These calculated values have been blurred a little, so none is exact

Within approximate HSE06, a La_Hf substitution next to a Si_Hf substitution in monoclinic HfO2 (remark: the host may rearrange around La_Hf–Si_Hf(+2); the host may rearrange around La_Hf(+1)) is found to have a charge-conserving binding energy for La_Hf(+1) + Si_Hf(+1) → La_Hf–Si_Hf(+2) of 0.58 eV. Within approximate HSE06, the Ga_Si-O_i pair in 4H-SiC is found to have a binding energy (positive if they attract) (Ga_Si(-1) + O_i(0) → Ga_Si–O_i(-1)) of -0.45 eV.